Estimated by a model fitted to DFT

surrogate r²SCAN+rVV10 gives the cubic ScSe(100)/cubic CoSi(100) interface a work per unit area to separate the interface into two free surfaces of 1.9 J m-2. surrogate r²SCAN+rVV10 predicts that the cubic Nb3Ge(111)/rhombohedral Bi2Te3(0001) interface (remark: this method failed a lab check: work of separation) has a work per unit area to separate the interface into two free surfaces of 2.2 J m-2. surrogate r²SCAN+rVV10 predicts that Pm-3m TiRe(110) on Fd-3m Ti2C(100) has a work per unit area to separate the interface into two free surfaces of 4.3 J m-2. surrogate r²SCAN+rVV10 predicts that Fm-3m TaN(100) on P4/mbm Nb3B2(110) has a work per unit area to separate the interface into two free surfaces of 4 J m-2. surrogate r²SCAN+rVV10 predicts that the fcc Pd(100)/orthorhombic GeAsSe(001) interface (remark: this method failed a lab check: work of separation) has a work per unit area to separate the interface into two free surfaces of 1.8 J m-2. surrogate r²SCAN+rVV10 predicts that Pbcn W2C(101) on I41md NbP(101) has a work per unit area to separate the interface into two free surfaces of 4.3 J m-2. surrogate r²SCAN+rVV10 gives the rhombohedral BaTiF6(01-12)/cubic CdS(110) interface a work per unit area to separate the interface into two free surfaces of 0.4 J m-2. surrogate r²SCAN+rVV10 gives the cubic RhSi(110)/cubic CaO(100) interface (remark: this method failed a lab check: work of separation) a work per unit area to separate the interface into two free surfaces of 1.2 J m-2. surrogate r²SCAN+rVV10 predicts that the C15 LuIr2(100)/trigonal SiTe2(01-11) interface has a work per unit area to separate the interface into two free surfaces of 2.9 J m-2. surrogate r²SCAN+rVV10 predicts that the monoclinic MoO2(10-1)/fcc Al(100) interface has a work per unit area to separate the interface into two free surfaces of 2.8 J m-2. surrogate r²SCAN+rVV10 predicts that P-43m Cu3TaSe4(110) on Pnma LaFeO3(100) has a work per unit area to separate the interface into two free surfaces of 0.8 J m-2. surrogate r²SCAN+rVV10 predicts that the hexagonal Be(0001)/tetragonal V8N(110) interface has a work per unit area to separate the interface into two free surfaces of 3.7 J m-2. surrogate r²SCAN+rVV10 predicts that the tetragonal SrNb4O6(001)/L10 NbIr(100) interface has a work per unit area to separate the interface into two free surfaces of 2.4 J m-2. surrogate r²SCAN+rVV10 predicts that Ir(111) on BaO-ended BaZrO3(001) (cubic perovskite structure) (remark: this method failed a lab check: a work of adhesion's change between two substrates) has a reversible work per unit area to separate the interface into two free surfaces of 0.9 J m-2. surrogate r²SCAN+rVV10 gives the cubic NaCl(100)/TiO2(100) [P4_2/mnm] interface a work per unit area to separate the interface into two free surfaces of 0.2 J m-2. surrogate r²SCAN+rVV10 gives P-3m1 Sc2C(0001) on R-3m Ti8C5(0001) a work per unit area to separate the interface into two free surfaces of 3.6 J m-2.